According to ML-r²SCAN+rVV10, C13H12O2S2 (P2_1) has a bulk modulus of 11.3 GPa.
At the ML-r2SCAN level, Ag2InSc2 (P4/mbm) shows a bulk modulus of 85 GPa.
According to ML-r2SCAN, LaMg12 (I4/mmm) has a bulk modulus of 40.1 GPa.
At the ML-r2SCAN level, Al4C6Hf3 (R-3m) shows a bulk modulus of 205 GPa.
According to ML-r2SCAN, Co8LaSi5 (I4/mcm) has a bulk modulus of 186 GPa.
According to ML-r2SCAN, GeIn2O9Pa2Sr2 (Imma) has a bulk modulus of 73 GPa.
At the ML-r2SCAN level, IrMg2NbO6 (P2_1/c) shows a bulk modulus of 197 GPa.
According to ML-PBEsol, Bi4B5AsP2N6 (Cmmm) has a bulk modulus of 67 GPa.